Neural-network predictions.

formula, space group, method, remark, result
AlAsSb (Sb fraction 0.125)/In0.5625Ga0.4375As0.8125P0.1875 heterostructure on GaAs0.6875Sb0.3125(001), -, ML-HSE06 with spin–orbit coupling, this method failed a lab check, barrier height for holes going from AlAs0.875Sb0.125 to In0.5625Ga0.4375As0.8125P0.1875 -0.29 eV
Mg8MnBeSe10, No. 42, ML-r2SCAN and r2SCAN+rVV10, -, εs 7.1